Estimates from a network trained on simulations (not first-principles results)

When Fe₃O₁₈PdSr₆Zn₂ in P2, monoclinic is calculated with ML-r²SCAN, the shear modulus is 63 GPa.
We ran ML-r²SCAN on AlSiO3 in R3c and found that its shear modulus is 103 GPa.